At the ML-DFT-HSE06 level, orthorhombic InBr₂ (Pnna) shows an electronic permittivity of 3.93. At the ML-HSE06, on the structure from r2SCAN+U level, cubic Cu₆CrO₈ (Fm-3m) shows an electronic permittivity of 6.02. At the ML-DFT-HSE06 level, monoclinic Ga₅As₃Se₃ (Cm) shows an electronic permittivity of 8.6. According to ML-DFT-HSE06, tetragonal BiYV₂O₈ (I-4m2) has an electronic permittivity of 4.36. According to ML-DFT-r2SCAN, BaSi4O9 (P321) has an electronic permittivity by r2SCAN of 2.91. At the ML-HSE06, on the structure from r2SCAN+U level, tetragonal Rb₂NaMnF₆ (I4/mmm) shows an electronic permittivity of 2.15. At the ML-DFT-r2SCAN level, CaAlSiI (P3121) shows an electronic permittivity of 9.6. At the ML-r2SCAN and HSE06 level, triclinic Sr₅Bi₂O₂ (P-1) shows an electronic permittivity of 6.95. According to ML-DFT-r2SCAN, tetragonal MnBe₂BS₄ (I-42m) has an electronic permittivity of 6.41. According to ML-DFT-r2SCAN, orthorhombic Na₂CaLu₂F₁₀ (P2₁2₁2₁) has an electronic permittivity by r2SCAN of 2.19. According to ML-r2SCAN+U and HSE06, orthorhombic Y₃WO₇ (C222₁) has an electronic permittivity of 4.30. According to ML-r2SCAN+U and HSE06, monoclinic Cs₂RbMnF₆ (C2/m) has an electronic permittivity of 2.18.